Estimated by a model fitted to DFT

Li at an interstitial site paired with Sc occupying one Hf site at nearest-neighbour distance in polar orthorhombic HfO2 was studied in ML-predicted HSE06 (remark: shallow levels aren't counted), where its E(0/-2) − E_VBM equals 5.71 eV.